Approximate values: calculated results with some random noise added.

Using approximate HSE, we find that the energy at the Ga site in the second atomic layer of GaAs relative to the main interface site for Fe substituting for Al or Ga at the AlAs/GaAs(001) interface (areal density 1.56 × 10¹⁴ cm⁻²) is about 0.0 eV.
Approximate HSE E_rel of an interstitial in the Si0.5Ge0.5 interior vs. the main interface site for Li (interstitial) at the boundary between the Si0.5Ge0.5 layer and the underlying Ge(001) (areal density 1.55 × 10¹⁴ cm⁻²) (remark: the alloy is an ordered stand-in): -0.11 eV.
For the Si0.5Ge0.5/Si(111) heterojunction with Bi on an interfacial Ge or Si site (areal density 1.95 × 10¹⁴ cm⁻²) (remark: the alloy is an ordered stand-in), approximate r²SCAN gives the ΔE (substituting for Si in Si atomic layer 3, relative to the main interface site) as 0.00 eV.
The approximate r²SCAN result for the relative energy (P site in bulk-like InP vs. main interface site) of S substituting for As or P at the In0.5Al0.5As/InP(001) interface (areal density 1.43 × 10¹⁴ cm⁻²) is about 0.0 eV.
Based on approximate r²SCAN, the energy for Si-site substitution in the second atomic layer of Si with respect to the main interfacial site for Te in place of Ge or Si at the interface of Ge on Si(001) (1.69×10¹⁴ per cm²) is estimated at about 0.01 eV.
In this work, the energy for Ge-site substitution in the second atomic layer of Ge with respect to the main interfacial site for P substituting for Ge at the interface between GaAs and the Ge(001) substrate (areal density 1.55 × 10¹⁴ cm⁻²) at the approximate HSE level is about -0.01 eV.
If approximate r²SCAN is used for Te in place of P at the interface of In0.5Al0.5P on In0.5Ga0.5P(001) (1.55×10¹⁴ per cm²), the resulting relative energy (P site in bulk-like In0.5Ga0.5P vs. main interface site) is about -0.03 eV.
For reference, the approximate r²SCAN energy at the In site in the second atomic layer of In0.25Ga0.75N relative to the main interface site for Mn substituting for Ga or In at the In0.25Ga0.75N/GaN(0001) interface (areal density 2.85 × 10¹⁴ cm⁻²) (remark: a nearly equal site gives another shift) is 0.12 eV.
Based on approximate r²SCAN, the ΔE vs. main interface site (Si site, Si interior) for an interfacial Pb_Ge or Pb_Si defect in the Ge/Si(001) heterostructure (areal density 1.69 × 10¹⁴ cm⁻²) is estimated at about 0.12 eV.
Note that the approximate HSE relative energy (Si site in bulk-like Si0.5Ge0.5 vs. main interface site) for Tl_Ge or Tl_Si at the Si0.5Ge0.5/Ge(001) heterointerface (areal density 1.55 × 10¹⁴ cm⁻²) (remark: the alloy is an ordered stand-in) is 0.2 eV.
